These calculated values have been blurred a little, so none is exact

With approximate HSE06, we obtain for the Nb_Zr-O_i complex in baddeleyite (ZrO2) a binding energy (attraction positive) for Nb_Zr(+1) + O_i(-2) → Nb_Zr–O_i(-1) of 0.7 eV.